| compound | space group | case | functional | result |
|---|---|---|---|---|
| Ti4Re3Al | Pmmm | (011) surface | ML-RPBE | ΔE_ads(CH3) at the RPBE level 0.0 eV |
| Ir2MgCo5B2 | P4/mbm | (100) surface | ML-RPBE | DFT-RPBE adsorption energy E_ads of S -2.3 eV |
| Co2Y2Zr(001) surface | Immm, No. 71 | - | ML-RPBE | DFT-RPBE adsorption energy E_ads of H -0.7 eV |
| Mo2N6Nb5Pd2(10-14) surface | R3m, No. 160 | - | ML-RPBE | DFT-RPBE adsorption energy E_ads of H -0.6 eV |
| Al3AuBa2(131) surface | Fmmm, No. 69 | - | ML-RPBE | DFT-RPBE adsorption energy E_ads of N -1.1 eV |
| AsCu2Hf4P(10-1) surface | Pm, No. 6 | - | ML-r²SCAN | r²SCAN ΔE_ads(O) -2.3 eV |
| LiMo2N3(100) surface | Ia-3d, No. 230 | - | ML-RPBE | ΔE_ads(H2O) at the RPBE level -0.4 eV |
| CaCu4Si3 | P4/mmm | (102) surface | ML-r²SCAN | r²SCAN ΔE_ads(H) -0.4 eV |
| Ta3Nb | Fm-3m | (210) surface | ML-RPBE | DFT-RPBE adsorption energy E_ads of N -2.3 eV |
| Sr2Zn3(010) surface | Cmcm, No. 63 | - | ML-r²SCAN | ΔE_OH* (r2SCAN) -1.9 eV |
| AlLuRu2(110) surface | Fm-3m, No. 225 | - | an ML model of the study of adsorption in HSE06 (starting from r²SCAN's structures) | hydrogen adsorption energy calculated with the HSE06 hybrid functional -1.1 eV |
| Cu2Ga9In3Sn10(111) surface | Amm2, No. 38 | - | an ML model of the study of adsorption in HSE06 (starting from r²SCAN's structures) | hydrogen adsorption energy calculated with the HSE06 hybrid functional 0.0 eV |
| Cu5Mg4Sc(211) surface | P4/mmm, No. 123 | - | ML-BEEF-vdW, on RPBE's structures | energy of adsorption E_ad of hydrogen at the BEEF-vdW level -0.5 eV |
| Ba8Ir7S24(0001) surface | P3m1, No. 156 | - | ML-r²SCAN | ΔE_CO* (r2SCAN) -0.8 eV |
| Co3Rh3Ta2(101) surface | Pmmm, No. 47 | - | ML-RPBE | ΔE_ads(OH) at the RPBE level -1.1 eV |
| BeCa2P4Zn3(0001) surface | P-3m1, No. 164 | - | ML-RPBE | DFT-RPBE adsorption energy E_ads of N 1.3 eV |
| Ge4Ni6Sc(11-21) surface | P-6m2, No. 187 | - | ML-RPBE | DFT-RPBE adsorption energy E_ads of O -0.7 eV |
| LaIr2 | Fd-3m | (310) surface | ML-RPBE | ΔE_ads(HCOO) at the RPBE level -2.9 eV |
| Ge4Ni3Sc(100) surface | P2_1/m, No. 11 | - | ML-r²SCAN | r²SCAN ΔE_ads(H) -0.3 eV |
| CuTe3(010) surface | C2/m, No. 12 | - | ML-RPBE | DFT-RPBE adsorption energy E_ads of O 1.8 eV |
| ordered Hf0.75Ti0.25N(01-18) surface | R-3m, No. 166 | - | ML-r²SCAN | r²SCAN ΔE_ads(S) -2.2 eV |
| Ag2Ba2NiO2S2(100) surface | I4/mmm, No. 139 | - | an ML model of the study of adsorption in HSE06 (starting from r²SCAN's structures) | E_ads of CO (HSE06) -0.9 eV |
| CuSc(101) surface | I4/mmm, No. 139 | - | ML-RPBE | DFT-RPBE adsorption energy E_ads of H -0.7 eV |
| Zr6ZnN5 | P4332 | (111) surface | ML-r²SCAN | r²SCAN ΔE_ads(O) -3.0 eV |